Neural-network predictions for known or invented materials (not calculations):

With ML-r2SCAN+rVV10, we obtain for In2AsTe (P-3m1) a hole effective mass of 0.286 m_e. Calculations on C$_{6}$H$_{8}$Ag$_{2}$N$_{4}$O$_{6}$S (P$\bar{1}$, no. 2) with ML-r2SCAN+rVV10 yield a hole effective mass of 7.1 m_e. With ML-r2SCAN+rVV10, we obtain for SnCa$_{2}$SrSe$_{4}$ (P2/m, no. 10) a hole effective mass of 0.77 m_e. With ML-DFT-r2SCAN, we obtain for Mg3GeN3 (R-3) a hole effective mass of 1.37 m_e. With ML-DFT-r2SCAN, we obtain for KNaSr₂Au₂S₆ (P2, monoclinic) a hole effective mass of 1.56 m_e. With ML-r2SCAN, averaged at 300 K, we obtain for ordered KSe$_{0.5}$S$_{0.5}$ (R3m, no. 160) a direction-averaged hole mass of 2.58 m_e. Calculations on BiCrV$_{2}$F$_{11}$ (P2$_{1}$/c, no. 14) with ML-r2SCAN+U yield a hole effective mass of 15.1 m_e. With ML-r2SCAN+rVV10, we obtain for AuAgBr$_{4}$ (C2/c, no. 15) a hole effective mass of 1.80 m_e. With ML-r2SCAN+U+rVV10, we obtain for Pd$_{4}$NiTl$_{3}$Li$_{3}$Cl$_{24}$ (C2, no. 5) a hole effective mass of 4.8 m_e. With ML-r2SCAN+rVV10, we obtain for C$_{22}$H$_{28}$N$_{2}$O$_{2}$S$_{2}$ (C2, no. 5) a hole effective mass of 8.6 m_e. With ML-r2SCAN+rVV10, we obtain for MgCl$_{2}$·12H$_{2}$O (P2$_{1}$/c, no. 14) a hole effective mass of 18.3 m_e. With ML-DFT-r2SCAN, we obtain for CaSn3F12 (P-1) a hole effective mass of 3.7 m_e. Calculations on Pt$_{2}$Bi$_{4}$Ni$_{2}$Cu$_{3}$Sr$_{2}$O$_{17}$ (Pm, no. 6) with ML-DFT-r2SCAN yield a hole effective mass of 3.6 m_e. With ML-r2SCAN+rVV10, we obtain for Sr3Ca2Hg2Cl14 (I41/a) a hole effective mass of 7.9 m_e. With ML-DFT-r2SCAN, we obtain for IrRuMgBa$_{3}$O$_{9}$ (P$\bar{3}$m1, no. 164) a hole effective mass of 5.5 m_e. With ML-r2SCAN+rVV10, we obtain for Bi$_{2}$HfCs$_{2}$ (P1, no. 1) a hole effective mass of 0.82 m_e.